Rough figures, taken from calculations and perturbed at random.

When an interfacial In_Ge or In_Si defect in the Si₀.₇₅Ge₀.₂₅/Si(110) heterostructure (1.19×10¹⁴ cm⁻²) (remark: the alloy is an ordered stand-in) is treated with approximate HSE06, the segregation energy (from the interior of Si) is about -0.1 eV.
Density functional theory with approximate HSE06 puts the partition energy (inside Si0.5Ge0.5 less inside Si) for interstitial Cu at the Si₀.₅Ge₀.₅/Si(110) interface (1.19×10¹⁴ cm⁻²) (remark: the alloy is an ordered stand-in) at 0.1 eV.
System: Mg(Ga)-V(N) in wurtzite gallium nitride (P6₃mc, #186); functional: approximate r2SCAN; lowest energy found relative to the nearest pair (charge +2, 4.54 Å apart): about 0.2 eV.
Applied to Mg on B's site next to S on N's site in BN (F-43m), approximate r2SCAN gives the lowest energy found relative to the nearest pair (charge 0, 2.99 Å apart) as about -0.7 eV.
For the energy relative to the main interface site (in place of N, in the first atomic layer of Al0.25Ga0.75N) of the Al₀.₂₅Ga₀.₇₅N/GaN(0001) heterostructure with an interfacial N atom replaced by P (2.85×10¹⁴ cm⁻²), approximate r2SCAN yields about 0.08 eV.
According to approximate r²SCAN+rVV10 with HSE06 band edges, the conduction offset (film less substrate) for the Ga₄GeO₈(001)/ScNiSb(110) heterojunction equals about 0.52 eV.
According to approximate HSE06, the transition level below conduction band (+1/0) for Mn(Ga)-P(N) in wurtzite gallium nitride (P6₃mc, #186) equals 1.59 eV.
Method: approximate r2SCAN; property: lowest energy found relative to the nearest pair (charge 0, 3.61 Å apart); structure: Al(Zr)-F(O) in monoclinic zirconia; value: 0.5 eV.
According to approximate HSE06, the top of the highest hop in which the guest moves for Sc migration by the vacancy mechanism in CaF2 (Fm-3m, fluorite-type, on Ca's site, paired with a vacancy of Ca, charge -1) equals 1.70 eV.
Approximate r2SCAN | the In₀.₂₅Ga₀.₇₅As/GaAs(001) heterostructure with an interfacial As atom replaced by C (1.56×10¹⁴ cm⁻²) | segregation energy (from the interior of In0.25Ga0.75As) | 0.0 eV
